Estimates from a network trained on simulations for materials that may not exist (not calculations).

ML-r²SCAN predicts that ScAu on top of H-terminated diamond(001) has an interfacial energy σ of 1.27 J/m^2.
ML-r²SCAN gives ZrSi on top of ZnSe(001) an interfacial energy σ of 0.17 J/m^2.
ML-r²SCAN predicts that LaZn on top of Si(001), with Y segregated at the interface has an interfacial energy σ of -0.63 J/m^2.
ML-r²SCAN gives SrGe on top of InP(001) an interfacial energy σ of -0.37 J/m^2.
ML-r²SCAN predicts that LaPt5 on top of ZnSe(001) has an interfacial energy σ of 0.34 J/m^2.
ML-r²SCAN gives Sb on top of GaAs(110) an interfacial energy σ of 0.61 J/m^2.
ML-r²SCAN predicts that Zr3Ga2 on top of Si(110), with Zn segregated at the interface has an interfacial energy σ of 0.10 J/m^2.
ML-r²SCAN gives ScRu on top of BAs(001) an interfacial energy σ of -0.19 J/m^2.
ML-r²SCAN predicts that PtGe on top of α-Ga2O3(11-20) has an interfacial energy σ of 1.46 J/m^2.
ML-r²SCAN gives Pd2Ge on ZnS(110) an interfacial energy σ of 1.34 J/m^2.
ML-r²SCAN gives LaPt2 on InAlAs2(001) an interfacial energy σ of 0.15 J/m^2.
ML-r²SCAN gives ZrNi2Si2 on top of AlN(10-10) an interfacial energy σ of 2.25 J/m^2.
ML-r²SCAN gives Sc2Sb on top of Si(111) an interfacial energy σ of 0.22 J/m^2.
ML-r²SCAN gives Ta2Si on top of CdZnTe2(110) an interfacial energy σ of 1.51 J/m^2.
ML-r²SCAN predicts that Ni3Sn4 on top of CdZnTe2(001) has an interfacial energy σ of 0.80 J/m^2.
ML-r²SCAN predicts that AuCu on Ge(110) has an interfacial energy σ of 0.72 J/m^2.
ML-r²SCAN gives ZrPt3 on top of GaAs(001) an interfacial energy σ of 0.95 J/m^2.
ML-r²SCAN gives V3Pt on top of GaP(110) an interfacial energy σ of 0.81 J/m^2.
ML-r²SCAN gives Er5Si3 on top of AlP(001) an interfacial energy σ of -0.12 J/m^2.
ML-r²SCAN predicts that Er5Si3 on top of Ge(111) has an interfacial energy σ of -0.34 J/m^2.
ML-r²SCAN gives Pt5Ga3 on top of BeTe(001) an interfacial energy σ of 0.70 J/m^2.
ML-r²SCAN predicts that Nb4N5 on top of BP(001) has an interfacial energy σ of 1.55 J/m^2.
ML-r²SCAN gives NbGe2 on top of GaP(110) an interfacial energy σ of 1.09 J/m^2.
ML-r²SCAN gives YC2 on top of In2AsP(001) an interfacial energy σ of -0.40 J/m^2.
ML-r²SCAN predicts that Ni2Si on top of InP(110) has an interfacial energy σ of 1.30 J/m^2.
ML-r²SCAN gives VB2 on top of Si(001), with La segregated at the interface an interfacial energy σ of 1.29 J/m^2.
ML-r²SCAN predicts that YZn on top of H-terminated diamond(110) has an interfacial energy σ of 0.14 J/m^2.
ML-r²SCAN predicts that Lu5Si3 on top of diamond(110) has an interfacial energy σ of 3.73 J/m^2.
ML-r²SCAN gives TaGe2 on top of Ge(111) an interfacial energy σ of 1.32 J/m^2.
ML-r²SCAN gives TiAl on top of CdTe(001) an interfacial energy σ of 0.58 J/m^2.
ML-r²SCAN gives YAs on top of GaSb(110) an interfacial energy σ of 0.58 J/m^2.
ML-r²SCAN predicts that GdB6 on InAlP2(001) has an interfacial energy σ of 0.42 J/m^2.